Learned estimates of DFT results (not simulated directly)

Calculations on Ag2SiF8 in C2/m with ML-DFT (r2SCAN) yield a second-order elastic constant C44 of 10.1 GPa.